# Values estimated by a neural network for possibly hypothetical materials (not first-principles results)

[ML-r2SCAN meta-GGA] a-SiO2/a-HfO2 interface with B–Ga oxide interlayer (cation ratio 75:25) (remark: a learned potential made the glass; this method failed a lab check; the HfO2 is largely crystalline): threshold shift = -0.07 V
[ML-r2SCAN meta-GGA] amorphous SiO2/HfO2 with an oxide layer of 75% Sc and 25% Ba (remark: a learned potential made the glass; this method failed a lab check; the HfO2 is largely crystalline): threshold shift = -0.56 V
[ML-r2SCAN meta-GGA] SiO2/HfO2 (amorphous, dipole layer: Tm oxide, cation dose: 10.9×10¹⁴/cm²) (remark: a learned potential made the glass; this method failed a lab check; the HfO2 is largely crystalline): threshold shift = -0.24 V
[ML-r2SCAN meta-GGA] amorphous SiO2/HfO2 with an oxide layer of 75% Zr and 25% Pr (remark: a learned potential made the glass; this method failed a lab check; the HfO2 is largely crystalline): threshold shift = -0.24 V
[ML-r2SCAN meta-GGA] amorphous SiO2/HfO2 with an oxide layer of 75% Pm and 25% Zr (remark: a learned potential made the glass; this method failed a lab check; the HfO2 is largely crystalline): threshold shift = -0.44 V
[ML-r2SCAN meta-GGA] a-SiO2/a-HfO2 interface with Sm–Ba oxide interlayer (cation ratio 75:25) (remark: a learned potential made the glass; this method failed a lab check; the HfO2 is largely crystalline): threshold shift = -0.79 V
[ML-r2SCAN meta-GGA] a-SiO2/a-HfO2 interface with Al–U oxide interlayer (cation ratio 75:25) (remark: a learned potential made the glass; this method failed a lab check; the HfO2 is largely crystalline): threshold shift = 0.09 V
[ML-r2SCAN meta-GGA] amorphous SiO2/HfO2 with an oxide layer of 75% W and 25% Mo (remark: a learned potential made the glass; this method failed a lab check; the HfO2 is largely crystalline): threshold shift = -0.21 V
[ML-r2SCAN meta-GGA] a-SiO2/a-HfO2 interface with Sc–Rb oxide interlayer (cation ratio 50:50) (remark: a learned potential made the glass; this method failed a lab check; the HfO2 is largely crystalline): threshold shift = -1.12 V
[ML-r2SCAN meta-GGA] a-SiO2/a-HfO2 interface with B–Ta oxide interlayer (cation ratio 75:25) (remark: a learned potential made the glass; this method failed a lab check; the HfO2 is largely crystalline): threshold shift = -0.22 V
[ML-r2SCAN meta-GGA] amorphous SiO2/HfO2 with an oxide layer of 75% Yb and 25% V (remark: a learned potential made the glass; this method failed a lab check; the HfO2 is largely crystalline): threshold shift = -0.16 V
[ML-r2SCAN meta-GGA] a-SiO2/a-HfO2 interface with Lu–Na oxide interlayer (cation ratio 75:25) (remark: a learned potential made the glass; this method failed a lab check; the HfO2 is largely crystalline): threshold shift = -0.69 V
[ML-r2SCAN meta-GGA] a-SiO2/a-HfO2 interface with Pb–Te oxide interlayer (cation ratio 75:25) (remark: a learned potential made the glass; this method failed a lab check; the HfO2 is largely crystalline): threshold shift = -0.85 V
[ML-r2SCAN meta-GGA] a-SiO2/a-HfO2 interface with Be–Lu oxide interlayer (cation ratio 75:25) (remark: a learned potential made the glass; this method failed a lab check; the HfO2 is largely crystalline): threshold shift = -0.03 V
[ML-r2SCAN meta-GGA] (B,La)Ox-inserted amorphous SiO2/HfO2 at a cation dose of 3.6×10¹⁴ cm⁻² (50% B, 50% La) (remark: a learned potential made the glass; this method failed a lab check; the HfO2 is largely crystalline): threshold shift = -0.47 V
[ML-r2SCAN meta-GGA] (B,Ca)Ox-inserted amorphous SiO2/HfO2 at a cation dose of 10.9×10¹⁴ cm⁻² (50% B, 50% Ca) (remark: a learned potential made the glass; this method failed a lab check; the HfO2 is largely crystalline): threshold shift = -0.60 V
[ML-r2SCAN meta-GGA] amorphous SiO2/HfO2 stack with a layer of aluminum oxide (remark: a learned potential made the glass; this method failed a lab check; the HfO2 is largely crystalline): threshold shift = 0.20 V
[ML-r2SCAN meta-GGA] a-SiO2/a-HfO2 interface with Ti–Al oxide interlayer (cation ratio 75:25) (remark: a learned potential made the glass; this method failed a lab check; the HfO2 is largely crystalline): threshold shift = 0.01 V
[ML-r2SCAN meta-GGA] amorphous SiO2/HfO2 with an oxide layer of Nd, at 3.6×10¹⁴ cations/cm² (remark: a learned potential made the glass; this method failed a lab check; the HfO2 is largely crystalline): threshold shift = -0.57 V
[ML-r2SCAN meta-GGA] a-SiO2/a-HfO2 interface with Dy–Ti oxide interlayer (cation ratio 50:50) (remark: a learned potential made the glass; this method failed a lab check; the HfO2 is largely crystalline): threshold shift = -0.19 V
[ML-r2SCAN meta-GGA] amorphous SiO2/HfO2 with an oxide layer of 50% Nb and 50% Ti (remark: a learned potential made the glass; this method failed a lab check; the HfO2 is largely crystalline): threshold shift = -0.16 V
[ML-r2SCAN meta-GGA] a-SiO2/a-HfO2 interface with Th–Ba oxide interlayer (cation ratio 75:25) (remark: a learned potential made the glass; this method failed a lab check; the HfO2 is largely crystalline): threshold shift = -0.71 V
[ML-r2SCAN meta-GGA] a-SiO2/a-HfO2 interface with Ta–Pb oxide interlayer (cation ratio 75:25) (remark: a learned potential made the glass; this method failed a lab check; the HfO2 is largely crystalline): threshold shift = -0.38 V
[ML-r2SCAN meta-GGA] a-SiO2/a-HfO2 interface with Tb–Ce oxide interlayer (cation ratio 75:25) (remark: a learned potential made the glass; this method failed a lab check; the HfO2 is largely crystalline): threshold shift = -0.45 V
[ML-r2SCAN meta-GGA] SiO2/HfO2 (amorphous, dipole layer: Be oxide, cation dose: 10.9×10¹⁴/cm²) (remark: a learned potential made the glass; this method failed a lab check; the HfO2 is largely crystalline): threshold shift = 0.05 V
[ML-r2SCAN meta-GGA] a-SiO2/a-HfO2 interface with Sr–W oxide interlayer (cation ratio 75:25) (remark: a learned potential made the glass; this method failed a lab check; the HfO2 is largely crystalline): threshold shift = -0.91 V
[ML-r2SCAN meta-GGA] SiO2/HfO2 (amorphous, dipole layer: Ge oxide, cation dose: 3.6×10¹⁴/cm²) (remark: a learned potential made the glass; this method failed a lab check; the HfO2 is largely crystalline): threshold shift = -0.06 V
[ML-r2SCAN meta-GGA] a-SiO2/a-HfO2 interface with Al–U oxide interlayer (cation ratio 50:50) (remark: a learned potential made the glass; this method failed a lab check; the HfO2 is largely crystalline): threshold shift = -0.01 V
[ML-r2SCAN meta-GGA] amorphous SiO2/HfO2 with an oxide layer of 75% W and 25% Ra (remark: a learned potential made the glass; this method failed a lab check; the HfO2 is largely crystalline): threshold shift = -0.63 V
[ML-r2SCAN meta-GGA] a-SiO2/a-HfO2 interface with Ba–Th oxide interlayer (cation ratio 50:50) (remark: a learned potential made the glass; this method failed a lab check; the HfO2 is largely crystalline): threshold shift = -0.94 V
[ML-r2SCAN meta-GGA] (Cs,Sr)Ox-inserted amorphous SiO2/HfO2 at a cation dose of 10.9×10¹⁴ cm⁻² (50% Cs, 50% Sr) (remark: a learned potential made the glass; this method failed a lab check; the HfO2 is largely crystalline): threshold shift = -1.79 V
[ML-r2SCAN meta-GGA] amorphous SiO2/HfO2 stack with a layer of protactinium oxide (remark: a learned potential made the glass; this method failed a lab check; the HfO2 is largely crystalline): threshold shift = -0.21 V